Surrogate-model predictions

## monoclinic HfO2, Nb_Hf-Co_i complex
ML-predicted HSE06 results
remark: shallow levels aren't counted
transition level above valence band (-2/-3): 5.69 eV